* amorphous GeSbTe (atomic ratio Ge:Sb:Te = 23:58:19): ML-DFT-r2SCAN (remark: a learned potential made the glass) static k value 40
* amorphous Hf57Ti25Si11Sc7 oxide: ML-DFT-r2SCAN (remark: a learned potential made the glass) static k value 19